Machine-learning estimates, not calculations

We ran ML-estimated r2SCAN+rVV10 on Mo3Ge (100) (Pm-3n) on ZrSiSe (001) (P4/nmm) and found that its work of interfacial separation is 1.67 J/m2.